# Properties predicted by machine learning for real and hypothetical materials

Ba35ZnO36 in P3m1, trigonal; ML-r2SCAN0; electronic permittivity 3.40
Si7SnTe2O14 in Pbca, orthorhombic; ML-r2SCAN; electronic permittivity 2.92
AgCoPO4 in P-1, triclinic; ML-HSE06; electronic permittivity 3.35
Ra2Mg2Si2TeO10 in R3m, rhombohedral; ML-r2SCAN; electronic permittivity 3.31
CaAl2Te4 in P4/nbm, tetragonal; ML-HSE06; electronic permittivity 7.07
MgTi3CdO8 in C2/m, monoclinic; ML-r2SCAN; electronic permittivity 4.74
Hf15VO32 in Im-3m; ML-r2SCAN; electronic permittivity by r2SCAN 4.97
LaNd3Cr2N2O6 in P3m1, trigonal; ML-r2SCAN; electronic permittivity 6.54
Mg2ZnB30C6N24 in P-3, trigonal; ML-r2SCAN; electronic permittivity by r2SCAN 4.98
TlSc2F7 in Cmmm; ML-HSE06; electronic permittivity 2.57
Cs10CoAs14O4I2 in Pbcn, orthorhombic; ML-r2SCAN; electronic permittivity by r2SCAN 4.09
Tl2HgSnTe4 in I-42m, tetragonal; ML-r2SCAN and r2SCAN+rVV10; electronic permittivity 13.2
V16Se15S in Fmm2, orthorhombic; ML-r2SCAN; electronic permittivity 11.3
Tl2TiF6 in P63mc, hexagonal; ML-HSE06; electronic permittivity 2.89
Cd3HgMnO6 in R-3c, rhombohedral; ML-r2SCAN+U and HSE06; electronic permittivity 5.47
Ag7Sn5B7Se18 in Imma, orthorhombic; ML-HSE06; electronic permittivity 8.9
Be6SiO8 in Cmc21, orthorhombic; ML-HSE06; electronic permittivity 2.81
AgHg2GaS4 in I-4, tetragonal; ML-r2SCAN; electronic permittivity by r2SCAN 8.3
CsK2Sm(PO4)2 in P-3m1, trigonal; ML-HSE06; electronic permittivity 2.62
KTiGaF6 in C2, monoclinic; ML-HSE06; electronic permittivity 2.17
FrCs2Zr2Ga3GeBr18 in P-1; ML-r2SCAN and r2SCAN+rVV10; electronic permittivity 3.70
RbBa2Ni2F11 in I4/mmm, tetragonal; ML-HSE06; electronic permittivity 2.41
Cu2BeGeS4 in I-42m, tetragonal; ML-r2SCAN; electronic permittivity by r2SCAN 7.92
CaLa2ZrO6 in P21/c, monoclinic; ML-r2SCAN; electronic permittivity 4.32
Fr4Tl8La4SeS11 in Pm, monoclinic; ML-r2SCAN; electronic permittivity by r2SCAN 5.86
NaSmS2 in R-3m, rhombohedral; ML-r2SCAN; electronic permittivity by r2SCAN 4.92
AlAsSe4 in C2/c, monoclinic; ML-HSE06; electronic permittivity 5.31
CsSmSe2 in R-3m, rhombohedral; ML-r2SCAN and r2SCAN+rVV10; electronic permittivity 5.15
Cs3InGaF9 in P21; ML-HSE06; electronic permittivity 2.14
ZnTeO3 in P21/c, monoclinic; ML-HSE06; electronic permittivity 3.70
Th2V2TeSeCl2O12 in P1, triclinic; ML-r2SCAN; electronic permittivity 4.09
Ba7Mg5Ga14Se25S8 in P1; ML-r2SCAN; electronic permittivity by r2SCAN 5.45